Estimated by a model fitted to DFT

With ML-estimated hybrid DFT (HSE06), we obtain for a defect pair of a Mg dopant on a Hf site and a Lu dopant on a Hf site in m-HfO2 (remark: shallow levels aren't counted) a trap level Et − Ev (1−/3−) of 1.68 eV.

With ML-hybrid DFT (HSE06), we obtain for Si on Al's site next to Ta on Al's site in wurtzite AlN (P63mc) a complex binding energy (Si_Al¹⁺ + Ta_Al¹⁻ → (Si_Al-Ta_Al)⁰, > 0 is attractive) of 0.95 eV.

Calculations on a defect pair of a H interstitial defect and an Al dopant on a Si site in α-quartz O2Si with estimated hybrid DFT (HSE06) (remark: shallow levels aren't counted) yield a trap level Et − Ev (1+/0) of 0.15 eV.

With ML-hybrid DFT (HSE06), we obtain for Zr on Al's site next to interstitial C in θ-Al2O3 (C2/m) (remark: shallow levels aren't counted) a trap level Et − Ev (2+/1+) of 2.25 eV.

Calculations on a defect pair of a Co interstitial defect and an Y dopant on a Hf site in monoclinic ordered Hf0.5Zr0.5O2 (Pc, no. 7) (an ordered alloy) with ML-estimated hybrid DFT (HSE06) (remark: shallow levels aren't counted) yield a trap depth Ec − Et (3+/2+) of 4.59 eV.

Calculations on a defect pair of a C interstitial defect and an As dopant on a Ga site in monoclinic Ga2O3 with estimated hybrid DFT (HSE06) (remark: shallow levels aren't counted) yield a trap level Et − Ev (2+/1+) of 2.47 eV.

With estimated hybrid DFT (HSE06), we obtain for a defect pair of a K interstitial defect and a Sn dopant on a C site in 4H-CSi (P63mc, no. 186) a complex binding energy (neutral defects, > 0 is attractive) of 0.3 eV.

Calculations on C on Si's site next to O on Si's site in diamond cubic Si (Fd-3m) with ML-estimated hybrid DFT (HSE06) (remark: shallow levels aren't counted) yield an acceptor ionization energy (0/1−) of 1.06 eV.

With ML-hybrid DFT (HSE06), we obtain for a defect pair of a Te dopant on an O site and a F dopant on an O site in monoclinic O2Zr (P21/c, no. 14) a complex binding energy (F_O¹⁺ + Te_O²⁺ → (F_O-Te_O)³⁺, > 0 is attractive) of 0.05 eV.